Machine-learning estimates, not calculations

cubic ZrMo2(111)/SiC(110) [F-43m] | surrogate r2SCAN+rVV10 (remark: this method failed a lab check: work of separation) | work of separation: 4.02 J/m²
cubic LaMg(111)/rhombohedral B13C2(0001) | surrogate r2SCAN+rVV10 | work of separation: 4.33 J/m²
Pnma PtSi(101) on Fm-3m Co(100) | surrogate r2SCAN+rVV10 | work of separation: 3.6 J/m²
Nb(110) on top of Si-terminated CoSi(111) (FeSi type) | surrogate r2SCAN+rVV10 (remark: this method has passed no lab check, and failed one on pairs that react) | work of separation: 4.45 J/m²
Fd-3m LuIr2(111) on Pm-3m Cu3Au(111) | surrogate r2SCAN+rVV10 | work of separation: 3.67 J/m²
tetragonal TiSb2(110)/hexagonal K3P(10-10) | surrogate r2SCAN+rVV10 (remark: this method failed a lab check: work of separation) | work of separation: 0.79 J/m²
cubic LaRh2(111)/CsCl-type TbMg(110) | surrogate r2SCAN+rVV10 | work of separation: 2.15 J/m²
cubic ZrC(100)/hexagonal Pt2Si3(0001) | surrogate r2SCAN+rVV10 | work of separation: 2.82 J/m²